Neural-network predictions (not calculations).

According to ML-HSE06, CaLu2HfSe6 (space group Cmcm) has an ε_inf of 6.5.